Estimated by a model fitted to DFT

copper germanium telluride (101) [Imm2]/Ta3AlC2 (0001) [P63/mmc] stack | estimated r2SCAN+rVV10 | interfacial work of separation 2.79 J m⁻²
chrome carbide (001) [Pnma]/mercuric iodide (001) [P42/nmc] stack | estimated r2SCAN+rVV10 (remark: this method failed a lab check: work of separation) | interfacial work of separation 1.64 J m⁻²
osmium (10-10) [P63/mmc]/CaAg (001) [Cmcm] stack | estimated r2SCAN+rVV10 | interfacial work of separation 2.85 J m⁻²
zinc (0001) in contact with ceria (111) | estimated r2SCAN+rVV10 (remark: this method failed a lab check: a work of adhesion's change between two substrates) | interfacial work of separation 1.07 J m⁻²
Cmc21 Ca3Ti2O7(100) on Pnma BaI2(100) | estimated r2SCAN+rVV10 | interfacial work of separation 0.34 J m⁻²
Pm-3m Ba3SnO(111) on I4/mmm Bi2O2Te(101) | estimated r2SCAN+rVV10 (remark: this method failed a lab check: work of separation) | interfacial work of separation 1.71 J m⁻²
calcium oxide (100) [Fm-3m]/calcium titanate (010) [Pnma] stack | estimated r2SCAN+rVV10 | interfacial work of separation 1.09 J m⁻²
nickel monosilicide (001) [Pnma]/magnesium silicon nitride (100) [Pna21] stack | estimated r2SCAN+rVV10 (remark: this method failed a lab check: work of separation) | interfacial work of separation 3.15 J m⁻²
niobium (110) in contact with Mg-terminated potassium magnesium fluoride (001) | estimated r2SCAN+rVV10 (remark: this method failed a lab check: a work of adhesion's change between two substrates) | interfacial work of separation 0.61 J m⁻²
zinc monoantimonide (010) [Pbca]/LiAlSi (110) [F-43m] stack | estimated r2SCAN+rVV10 | interfacial work of separation 1.23 J m⁻²
ditantalum nitride (11-2-1) [P-31m]/manganese bismuth (10-10) [P63/mmc] stack | estimated r2SCAN+rVV10 | interfacial work of separation 2.02 J m⁻²
C2/c Ta2O5(100) on Fm-3m Mg2Sn(111) | estimated r2SCAN+rVV10 | interfacial work of separation 0.87 J m⁻²